Machine-learning estimates for materials that may not exist.

1. PbTiO4 (I41/a): ML-r2SCAN+rVV10 shear modulus 45 GPa